Surrogate-model predictions

MnIr(101)/Ta2O5(110) stack; ML-r2SCAN+rVV10 (remark: this method failed a lab check: work of separation); work of separation: 1.52 J/m^2
Pm-3m CsPbCl3(100) on R-3m LaCuO2(01-12); ML-r2SCAN+rVV10; work of separation: 0.69 J/m^2
Ta5Si3(110)/Nb3Si(110) stack; ML-r2SCAN+rVV10; work of separation: 5.06 J/m^2
CoGa3(111)/Ta2Ni(110) stack; ML-r2SCAN+rVV10; work of separation: 4.16 J/m^2
Fm-3m AcH2(111) on Fm-3m Co2FeAl(110); ML-r2SCAN+rVV10; work of separation: 2.1 J/m^2
R-3m CdCN2(01-12) on P-3m1 SrMg2N2(10-11); ML-r2SCAN+rVV10; work of separation: 0.93 J/m^2
PrPt2(100)/K2HgO2(001) stack; ML-r2SCAN+rVV10 (remark: this method failed a lab check: work of separation); work of separation: 1.3 J/m^2
YCu5(10-10)/hexagonal MoTe2(0001) stack; ML-r2SCAN+rVV10 (remark: this method failed a lab check: work of separation); work of separation: 1.16 J/m^2
Lu(0001)/NdN(100) stack; ML-r2SCAN+rVV10 (remark: this method failed a lab check: work of separation); work of separation: 1.97 J/m^2
Fe4N(111)/RuGa2(001) stack; ML-r2SCAN+rVV10 (remark: this method failed a lab check: work of separation); work of separation: 3.99 J/m^2
Cs2TeCl6(110)/RbErO2(10-14) stack; ML-r2SCAN+rVV10; work of separation: 0.41 J/m^2
CuAu(110)/Nb4N5(100) stack; ML-r2SCAN+rVV10; work of separation: 2.26 J/m^2